These calculated values have been blurred a little, so none is exact.

With approximate r²SCAN+rVV10 with HSE06 band edges, the n-type Schottky barrier height for Fm-3m TaN(100) on I4/mmm K2UO4(001) (remark: this method failed a lab check: a barrier's change between two metals on one substrate) is 0.39 eV.
The table lists the approximate r²SCAN with HSE06 band edges n-type Schottky barrier height for ScCu2Ga/O-terminated diamond(001) (remark: this method failed its lab check) as about 2.5 eV.
The value we adopt for the approximate r²SCAN+rVV10 with HSE06 band edges n-type Schottky barrier height of Au(001) on CeO2(110) (fluorite structure) is 1.29 eV.
Our approximate r²SCAN+rVV10 with HSE06 band edges estimate of the n-type Schottky barrier height for Ir(001) on Ta2O5(111) (B-type pentoxide structure) is about 1.67 eV.
Property: n-type Schottky barrier height; system: Co(0001) on LiGaO2(010) (β-NaFeO2 structure); approximate r²SCAN+rVV10 with HSE06 band edges value: about 1.12 eV.
In this work, the n-type Schottky barrier height for P6/mmm BaAg5(10-10) on P-3m1 BaMg2P2(10-11) (remark: this method failed a lab check: a barrier's change between two metals on one substrate) at the approximate r²SCAN+rVV10 with HSE06 band edges level is about 0.60 eV.
For reference, the approximate r²SCAN with HSE06 band edges n-type Schottky barrier height for WNi4/AlGaAs2(001) (remark: this method failed its lab check) is about 1.0 eV.
Within the approximate r²SCAN with hybrid band edges approximation, the electron tunneling barrier for 1L-WSe2 with a Si0.8Sc0.2O1.63N0.18 overlayer (remark: a learned potential made the glass; this method failed its lab check) takes the value 2.05 eV.
At the approximate r²SCAN with HSE06 band edges level, the n-type Schottky barrier height for Ta2Si/Si(111), with H segregated at the interface (remark: this method failed its lab check) is 0.60 eV.
The approximate r²SCAN with HSE06 band edges result for the n-type Schottky barrier height of Ni2B on Si(111) (remark: this method failed its lab check) is about 0.47 eV.
For ZrRh3/GaN(000-1) (remark: this method failed its lab check), we find the approximate r²SCAN with HSE06 band edges n-type Schottky barrier height to be 1.34 eV.
What does approximate r²SCAN with HSE06 band edges give for the n-type Schottky barrier height of ScIr on O-terminated diamond(111) (remark: this method failed its lab check)? about 3.96 eV.
The entry for the interface between Ni(001) and BaWO4(001) (scheelite structure) records the approximate r²SCAN+rVV10 with HSE06 band edges n-type Schottky barrier height as 2.44 eV.
If approximate r²SCAN+rVV10 with HSE06 band edges is used for MgS(100) (Fm-3m) covered by Pm(0001) (P6_3/mmc) (remark: this method failed a lab check: a barrier's change between two metals on one substrate; 4f levels left out), the resulting n-type Schottky barrier height is about 0.42 eV.
According to approximate r²SCAN with HSE06 band edges, the n-type Schottky barrier height for ZrB2/4H-SiC(0001) (remark: this method failed its lab check) equals about 1.11 eV.
